Estimated by a model fitted to DFT

CoPt(001) on top of Ru2Si(100)
functional: ML-estimated r2SCAN+rVV10
W_sep: 4.3 J/m²

Pm-3m HoTl(110) on P2/c ScTaO4(110)
functional: ML-estimated r2SCAN+rVV10
remark: this method failed a lab check: work of separation
W_sep: 1.8 J/m²

Ca2PI(0001) on top of c-BN(111)A
functional: ML-estimated r2SCAN+rVV10
W_sep: 0.3 J/m²

WTe2(001) on top of hexagonal Co(10-10)
functional: ML-estimated r2SCAN+rVV10
W_sep: 1.1 J/m²

Nb3Te4(10-10) on top of Mo2B(001)
functional: ML-estimated r2SCAN+rVV10
W_sep: 2.3 J/m²

SrNbO3(010) on top of Sr2Ge(001)
functional: ML-estimated r2SCAN+rVV10
remark: this method failed a lab check: work of separation
W_sep: 1.5 J/m²

Si(111) on top of Sb2Te3(0001)
functional: ML-estimated r2SCAN+rVV10
W_sep: 1 J/m²

TaO2(100) on top of Pd(110)
functional: ML-estimated r2SCAN+rVV10
W_sep: 2.2 J/m²

Ca(111)/SrHfO3(001)
functional: ML-estimated r2SCAN+rVV10
remark: this method failed a lab check: a work of adhesion's change between two substrates
W_sep: 1.4 J/m²

NbIr3(100) on top of Bi(0001)
functional: ML-estimated r2SCAN+rVV10
W_sep: 2.8 J/m²

HoMg(110) on top of HfIr3(100)
functional: ML-estimated r2SCAN+rVV10
W_sep: 4.5 J/m²

GaAs(110) on top of Ag2SO4(011)
functional: ML-estimated r2SCAN+rVV10
W_sep: 1.1 J/m²